Ag5Ca5Ga3La5Ti2 in Amm2 by ML-r²SCAN -> interband imaginary permittivity ε″ at 2 eV 16
YCu4CoAl2 in R-3m by ML-r²SCAN -> interband imaginary permittivity ε″ at 2 eV 15
AlAu3Mg4Y2 in P3m1 by ML-r²SCAN -> interband imaginary permittivity ε″ at 2 eV 13
Ga4HfZn5 in P4/mmm by ML-r²SCAN -> interband imaginary permittivity ε″ at 2 eV 31
Ca4Zn2InAl in P-6m2 by ML-r²SCAN -> interband imaginary permittivity ε″ at 2 eV 10
Au6BaSb2Sr3 in Pc by ML-r²SCAN -> interband imaginary permittivity ε″ at 2 eV 14
CoInTiZn in P4mm by ML-r²SCAN -> interband imaginary permittivity ε″ at 2 eV 24
IrLaY3 in Pm-3m by ML-r²SCAN -> interband imaginary permittivity ε″ at 2 eV 17
Ag3InSn2 in Cmcm by ML-r²SCAN -> interband imaginary permittivity ε″ at 2 eV 18
Ge6Mg19Pr2 in C2/m by ML-r²SCAN -> interband imaginary permittivity ε″ at 2 eV 26
Ti5ZnGa4Cu10Ni4 in P4/nmm by ML-r²SCAN -> interband imaginary permittivity ε″ at 2 eV 19
AsLaRu in Pnma by ML-r²SCAN -> interband imaginary permittivity ε″ at 2 eV 17
Cu4Mo5Y4 in C2/m by ML-r²SCAN -> interband imaginary permittivity ε″ at 2 eV 25
BaBi2Hg3 in C2/m by ML-r2SCAN+rVV10 -> interband imaginary permittivity ε″ at 2 eV 25
MgSnY in Pc by ML-r²SCAN -> interband imaginary permittivity ε″ at 2 eV 19
La7Sb20SrY12 in P2/m by ML-r2SCAN+rVV10 -> interband imaginary permittivity ε″ at 2 eV 10
Ge4P6Y in P-6m2 by ML-r²SCAN -> interband imaginary permittivity ε″ at 2 eV 10
terbium phosphide in Fm-3m by ML-r²SCAN -> interband imaginary permittivity ε″ at 2 eV 10
Ga2HfNi4Zr in P-6m2 by ML-r²SCAN -> interband imaginary permittivity ε″ at 2 eV 13
MgTiPdZn in F-43m by ML-r²SCAN -> interband imaginary permittivity ε″ at 2 eV 14
BCu4Pt in C2/m by ML-r²SCAN -> interband imaginary permittivity ε″ at 2 eV 15
LiMnZn6 in P2_1/m by ML-r²SCAN -> interband imaginary permittivity ε″ at 2 eV 26
As2In3La7 in Cmmm by ML-r²SCAN -> interband imaginary permittivity ε″ at 2 eV 16
Pd3Sc4Si in Pbca by ML-r²SCAN -> interband imaginary permittivity ε″ at 2 eV 11